# Estimates from a network trained on simulations for materials that may not exist (not first-principles results)

ML-HSE06+SOC predicts that In0.125Al0.875As/Cd0.5625Mg0.4375S on GaAs(001) (remark: this method failed a lab check) has a hole barrier from the first layer into the second of 1.6 eV.
ML-HSE06+SOC predicts that the InGaP (In fraction 0.5)/GaAsP (P fraction 0.6875) heterojunction, pseudomorphic on GaP(001) (remark: this method failed a lab check) has a hole barrier from the first layer into the second of -0.1 eV.
ML-HSE06+SOC predicts that In0.6875Ga0.3125As/GaAs on In0.75Al0.25As0.1875P0.8125(001) (remark: this method failed a lab check) has a hole barrier from the first layer into the second of 0.0 eV.
ML-HSE06+SOC gives the InAsP (P fraction 0.625)/AlAs heterojunction, pseudomorphic on AlAs0.9375P0.0625(001) (remark: this method failed a lab check) a hole barrier from the first layer into the second of 0.5 eV.
ML-HSE06+SOC gives Si0.96875Ge0.03125/Ge on Si0.25Ge0.75(001) (remark: this method failed a lab check) a hole barrier from the first layer into the second of -0.6 eV.
ML-HSE06+SOC predicts that the AlAsP (P fraction 0.125)/ZnSSe (Se fraction 0.8125) heterojunction, pseudomorphic on InP(001) (remark: this method failed a lab check) has a hole barrier from the first layer into the second of 0.4 eV.
ML-HSE06+SOC gives the InAlAs (In fraction 0.3125)/CdS heterojunction, pseudomorphic on InAs0.375P0.625(001) (remark: this method failed a lab check) a hole barrier from the first layer into the second of 1.1 eV.
ML-HSE06+SOC predicts that the AlAs/AlGaAs (Al fraction 0.4375) heterojunction, pseudomorphic on InP(001) (remark: this method failed a lab check) has a hole barrier from the first layer into the second of -0.3 eV.
ML-HSE06+SOC predicts that the Al0.0625Ga0.9375As0.9375Sb0.0625/GaAs heterojunction, pseudomorphic on GaAs(001) (remark: this method failed a lab check) has a hole barrier from the first layer into the second of 0.1 eV.
ML-HSE06+SOC gives the InAlSb (In fraction 0.4375)/AlGaSb (Al fraction 0.4375) heterojunction, pseudomorphic on InAs(001) (remark: this method failed a lab check) a hole barrier from the first layer into the second of 0.1 eV.
ML-HSE06+SOC gives In0.125Al0.375Ga0.5As/Al0.75Ga0.25As0.25Sb0.75 on InAs0.9375P0.0625(001) (remark: this method failed a lab check) a hole barrier from the first layer into the second of -0.1 eV.
ML-HSE06+SOC predicts that the ZnCdS (Zn fraction 0.25)/SiGe (Ge fraction 0.28125) heterojunction, pseudomorphic on In0.125Al0.875As(110) (remark: this method failed a lab check) has a hole barrier from the first layer into the second of -1.6 eV.
ML-HSE06+SOC predicts that the In0.0625Al0.4375Ga0.5N/InAlN (In fraction 0.0625) heterojunction, pseudomorphic on Cd0.25Zn0.75O(0001) (remark: this method failed a lab check) has a hole barrier from the first layer into the second of 0.2 eV.
ML-HSE06+SOC predicts that the InAlAs (In fraction 0.8125)/ZnTe heterojunction, pseudomorphic on AlAs0.25Sb0.75(001) (remark: this method failed a lab check) has a hole barrier from the first layer into the second of 0.0 eV.
ML-HSE06+SOC predicts that the GaSb/InAlAs (In fraction 0.0625) heterojunction, pseudomorphic on In0.75Al0.25As(001) (remark: this method failed a lab check) has a hole barrier from the first layer into the second of 1.1 eV.
ML-HSE06+SOC gives Zn0.4375Mg0.5625Te/Hg0.3125Cd0.6875S0.5Te0.5 on CdTe(001) (remark: this method failed a lab check) a hole barrier from the first layer into the second of -0.2 eV.